Machine-learning estimates, not calculations

Task: estimate the surrogate r2SCAN+rVV10 result for the Ru (0001)/CaO (001) interface (remark: this method failed a lab check: a work of adhesion's change between two substrates).
Answer: work of separation 1.01 J/m^2

Q: What does surrogate r2SCAN+rVV10 give for hexagonal Hf2S (0001)/orthorhombic LaInO3 (110) (remark: this method failed a lab check: work of separation)?
A: The work of separation is 3.71 J/m^2.

Q: What does surrogate r2SCAN+rVV10 give for P63/mmc PtSn(10-11) on Fm-3m Au(100)?
A: The work of separation is 2.33 J/m^2.

Q: What does surrogate r2SCAN+rVV10 give for Ti(0001) on Ca-ended CaTiO3(010) (orthorhombic perovskite structure) (remark: this method failed a lab check: a work of adhesion's change between two substrates)?
A: The work of separation is 1.86 J/m^2.

Q: What does surrogate r2SCAN+rVV10 give for orthorhombic RuSb2 (101)/orthorhombic BaCl2 (100)?
A: The work of separation is 0.5 J/m^2.

Task: estimate the surrogate r2SCAN+rVV10 result for trigonal CaZn2As2 (0001)/orthorhombic Ba2ZnBi2 (011).
Answer: work of separation 0.76 J/m^2

Q: What does surrogate r2SCAN+rVV10 give for cubic TiC (100)/NaCl-type NaH (100) (remark: this method failed a lab check: work of separation)?
A: The work of separation is 0.42 J/m^2.

Q: What does surrogate r2SCAN+rVV10 give for cubic NbN (100)/cubic InSb (100) (remark: this method failed a lab check: work of separation)?
A: The work of separation is 0.92 J/m^2.

Q: What does surrogate r2SCAN+rVV10 give for P63/mmc Hf(10-10) on P63mc CdBr2(0001) (remark: this method failed a lab check: work of separation)?
A: The work of separation is 0.73 J/m^2.

Q: What does surrogate r2SCAN+rVV10 give for Mo(110) on Re-ended ReB2(0001) (rhenium diboride structure) (remark: this method has passed no lab check, and failed one on pairs that react)?
A: The work of separation is 6.46 J/m^2.

Q: What does surrogate r2SCAN+rVV10 give for hexagonal Ru (0001)/scheelite-type SrZnF4 (101) (remark: this method failed a lab check: work of separation)?
A: The work of separation is 0.99 J/m^2.

Q: What does surrogate r2SCAN+rVV10 give for hexagonal WC (10-10)/orthorhombic V2C (110)?
A: The work of separation is 5.44 J/m^2.